Estimated by a model fitted to DFT

Compound	Space group	System	Method	Result
monoclinic HfO2	P21/c	P_O–Y_Hf complex	ML-estimated DFT-HSE06	binding energy (positive if they attract) (P_O(-1) + Y_Hf(-1) → P_O–Y_Hf(-2)) -0.25 eV
monoclinic ZrO2	P21/c	Be_Zr–Cl_O complex	estimated DFT-HSE06	binding energy (positive if they attract) (Be_Zr(0) + Cl_O(+1) → Be_Zr–Cl_O(+1)) 2.09 eV